Estimates, from a fitted model

# ML-estimated band gap energy [eV]
Ba0.85Sr0.15B8O13 (P4122): 6.9
CuAl$_{0.2}$Sb$_{0.8}$Te$_{2}$: 0.56
Cu$_{0.12}$Zn$_{1.88}$SiO$_{4}$: 4.3
Fe$_{0.51}$Zn$_{0.49}$O: 2.2
Rb$_{2}$Zn$_{3}$SnAs$_{4}$: 0.71
Cd$_{2}$IN$_{3}$: 2.6
ReH$_{5}$N$_{5}$Br$_{3}$: 2.3
SrCrAs$_{2}$O$_{7}$: 2.7
RbZnIn$_{3}$Ga$_{12}$Sb$_{16}$: 0.52
RbCa$_{0.03}$Co$_{0.97}$O$_{4}$: 1.8
Al$_{0.7}$Ga$_{0.3}$Sb: 1.3
K$_{2}$HfSe$_{3}$: 2.0
Bi$_{0.05}$Pb$_{0.95}$Te$_{0.5}$Se$_{0.35}$S$_{0.15}$: 0.26
Cs$_{0.91}$Rb$_{0.09}$SnI$_{3}$: 1.3
Rb$_{4}$In$_{3}$Pd$_{3}$Te$_{12}$ (No. 223): 0.8
Gd$_{0.05}$La$_{0.95}$H$_{3}$: 2.0
Na3Sb2I9: 2.0
Sr$_{2}$NdAsO$_{6}$: 4.4
K$_{2}$TiCu$_{2}$Se$_{4}$: 1.7
Nd$_{2}$Nb$_{4}$O$_{13}$: 3.8
Ba$_{3}$Mg$_{0.8}$Mn$_{0.2}$Nb$_{2}$O$_{9}$: 3.0
CsBr0.15Cl0.85 (Fm-3m): 7.7
Pb$_{0.97}$Eu$_{0.03}$S: 0.52
Ag4Bi4Se9: 0.33